Machine-learning estimates, not calculations

Calculations on the K–Si complex (K_i–Si_N) in beta-trisilicon tetranitride with ML-predicted HSE06 (remark: shallow levels aren't counted) yield a transition level above valence band (+2/0) of 2.49 eV.
Calculations on the Sr–C complex (Sr_Y–C_O) in bixbyite yttrium(III) oxide with ML-predicted HSE06 (remark: shallow levels aren't counted) yield a transition level above valence band (+5/+3) of 2.48 eV.
With estimated HSE06, we obtain for the Te–Na complex (Te_O–Na_Mg) in magnesia (space group Fm-3m, no. 225) (remark: shallow levels aren't counted) a transition level above valence band (+4/+3) of 0.22 eV.
Calculations on Nb on La's site next to interstitial Be in hexagonal La2O3 (space group P-3m1) with ML-estimated HSE06 (remark: shallow levels aren't counted) yield a transition level above valence band (0/-1) of 4.84 eV.
Calculations on the vacancy–Se complex (V_N–Se_N) in boron nitride (space group F-43m, no. 216) with estimated HSE06 (remark: shallow levels aren't counted) yield a transition level above valence band (+1/0) of 3.38 eV.
Calculations on the Re–Ge complex (Re_W–Ge_W) in tungstenite (tungsten disulphide) (space group P63/mmc, no. 194) with ML-predicted HSE06 (remark: shallow levels aren't counted) yield a transition level above valence band (0/-1) of 0.19 eV.
With ML-estimated HSE06, we obtain for the Fe–B complex (Fe_Sn–B_Sn) in tetragonal stannous oxide (remark: shallow levels aren't counted) a transition level above valence band (+2/+1) of 0.07 eV.
Calculations on P on C's site next to a vacancy of Si in 4H-SiC (space group P63mc) with surrogate HSE06 (remark: shallow levels aren't counted) yield a transition level above valence band (+1/0) of 0.45 eV.
Calculations on the vacancy–Mg complex (V_B–Mg_B) in cubic boron monoarsenide with ML-HSE06 (remark: shallow levels aren't counted) yield a transition level above valence band (0/-1) of 0.37 eV.
With ML-predicted HSE06, we obtain for the Ni–Li complex (Ni_Cu–Li_Cu) in cuprite (dicopper oxide) (remark: shallow levels aren't counted) a transition level above valence band (0/-1) of 1.77 eV.
Calculations on the Co–Pd complex (Co_i–Pd_Si) in c-elemental silicon with ML-HSE06 (remark: shallow levels aren't counted) yield a transition level above valence band (0/-1) of 0.89 eV.
Calculations on Li on Si's site next to interstitial Li in α-quartz SiO2 (space group P3221) with estimated HSE06 (remark: shallow levels aren't counted) yield a transition level above valence band (+1/0) of 1.13 eV.